This document contains no calculations or measurements, only machine-learned estimates of what each named method would give. Some random noise has been added.

The pairwise binding energy obtained with estimated HSE06 for the nearest-neighbour pair of an extra Ni atom on the monolayer and a vacancy on the Mo sublattice in monolayer MoS$_{2}$ (remark: all defects neutral) is 4.02 eV.
Our estimated r2SCAN estimate of the segregation energy per dopant atom for an interface between Pd$_{2}$As and Si(100) containing C on the Si sublattice (remark: an idealized interface) is -0.3 eV.
If estimated HSE06 is used for the 1NN complex of Li at a site normally held by Mo with a single Br atom replacing Se in monolayer MoSe$_{2}$, the resulting pairing energy (isolated neutral defects minus neutral pair, positive if bound) is 2.5 eV.
As for the Ta–Se complex (TaSi–SeGe) in zinc-blende SiGe (F-43m, ordered alloy), the complex binding energy for neutral defects (isolated defects minus complex) with estimated HSE06 comes out at 1.6 eV.
What does estimated HSE06 give for the E_bind (energy released on pairing) for neutral defects of Cr_i–Mo_Si in 3C-carborundum (F-43m)? 3.3 eV.
For one Mo atom in an interstitial position at the interface between Nb (bcc) and Ge(111) (remark: an idealized interface), the estimated r2SCAN segregation energy (dopant energy at the best interface site minus that inside the semiconductor) is -3.7 eV.
